Estimates for ideal, clean interfaces

{"formula": "P63/mmc Hf (0001) on P63/mmc Sc2O2S (0001)", "xc": "surrogate r²SCAN+rVV10", "remark": "this method failed a lab check: work of separation", "work of separation [J/m²]": 1.8}
{"formula": "SrHfO3 (001) (orthorhombic perovskite structure)/Pt (111) interface", "xc": "surrogate r²SCAN+rVV10", "remark": "this method failed a lab check: a work of adhesion's change between two substrates", "work of separation [J/m²]": 1.5}
{"formula": "Cmcm YGe (001) on Pm-3m MgAu (110)", "xc": "surrogate r²SCAN+rVV10", "work of separation [J/m²]": 1.6}
{"formula": "P4/mmm FeNi(100) on R-3m RbLuSe2(11-20)", "xc": "surrogate r²SCAN+rVV10", "remark": "this method failed a lab check: work of separation", "work of separation [J/m²]": 1.1}
{"formula": "Pm-3m AuZn(110) on P42/mnm MgH2(100)", "xc": "surrogate r²SCAN+rVV10", "remark": "this method failed a lab check: work of separation", "work of separation [J/m²]": 1.1}
{"formula": "Cmcm YSi (001) on I41/a CaWO4 (101)", "xc": "surrogate r²SCAN+rVV10", "remark": "this method failed a lab check: work of separation", "work of separation [J/m²]": 0.9}
{"formula": "Cmcm Hf3AlN (001) on P6/mmm YCu5 (0001)", "xc": "surrogate r²SCAN+rVV10", "work of separation [J/m²]": 3.1}
{"formula": "I4/mmm WSi2 (110) on Fd-3m HfW2 (111)", "xc": "surrogate r²SCAN+rVV10", "work of separation [J/m²]": 5.2}
{"formula": "Pm-3m MgPd (110) on Pa-3 SrN2O6 (110)", "xc": "surrogate r²SCAN+rVV10", "remark": "this method failed a lab check: work of separation", "work of separation [J/m²]": 0.6}
{"formula": "P63/mmc MnBi (10-10) on Pm-3m YMg (110)", "xc": "surrogate r²SCAN+rVV10", "work of separation [J/m²]": 1.7}
{"formula": "R-3m AgInO2 (01-12) on P212121 BeO2H2 (001)", "xc": "surrogate r²SCAN+rVV10", "work of separation [J/m²]": 1.1}
{"formula": "P63/mmc WB2(0001) on I41/a CaMoO4(101)", "xc": "surrogate r²SCAN+rVV10", "remark": "this method failed a lab check: work of separation", "work of separation [J/m²]": 1.6}
{"formula": "Fd-3m LaRh2 (111) on R-3m Bi (01-12)", "xc": "surrogate r²SCAN+rVV10", "work of separation [J/m²]": 2.2}
{"formula": "P4/mbm Nb3B2 (100) on R-3m CuInO2 (01-12)", "xc": "surrogate r²SCAN+rVV10", "remark": "this method failed a lab check: work of separation", "work of separation [J/m²]": 3.1}
{"formula": "P4/mbm Hf3Si2(110) on Cmcm Fe3Al2Si4(010)", "xc": "surrogate r²SCAN+rVV10", "work of separation [J/m²]": 4.6}
{"formula": "P63mc InN(11-20) on P-4m2 AlGaAs2(100) [zincblende (110)]", "xc": "surrogate r²SCAN+rVV10", "work of separation [J/m²]": 1.6}